ML-r²SCAN+U gives the Eu–La exchange defect in Cr2 Eu1 La1 O6 (P4/mmm, #123) (charge: 0) a total energy change on exchanging the positions of two nearby atoms of 0.8 eV.
ML-r²SCAN+rVV10 predicts that the (11-20) surface of Ba1 Br6 Si1 (R-3m, #166) has an ionization energy of 6.9 eV.